Estimated by a model fitted to DFT

ML-HSE06 gives the potassium–selenium complex (K_i–Se_Si) in silicon an association energy (positive = bound) for Fermi energy at the valence band edge of -0.67 eV.
estimated HSE06 predicts that the oxygen–beryllium complex (O_Hf–Be_Hf) in hafnium oxide (Pca21, orthorhombic) has an association energy (positive = bound) for Be_Hf^{2-} + O_Hf^{1-} -> (Be_Hf-O_Hf)^{3-} of 0.56 eV.
estimated HSE06 gives the carbon–fluorine complex (C_i–F_C) in 4H-silicon carbide an association energy (positive = bound) for F_C^{1+} + C_i^{1+} -> (F_C-C_i)^{2+} of 2.88 eV.
ML-HSE06 predicts that the tin–potassium complex (Sn_Si–K_Si) in alpha-quartz silica (P3221, trigonal) (remark: shallow levels aren't counted) has a double acceptor level (2-/1-) below E_c of 4.2 eV.
ML-HSE06 predicts that the nickel–germanium complex (Ni_i–Ge_Zr) in baddeleyite (zirconia) (remark: shallow levels aren't counted) has a transition level (2-/0) above E_v of 3.81 eV.